Surrogate-model predictions

orthorhombic ZrPtGe (100)/tetragonal Co₂B (101)
functional: ML-r²SCAN+rVV10
work of separation: 4.45 J m⁻²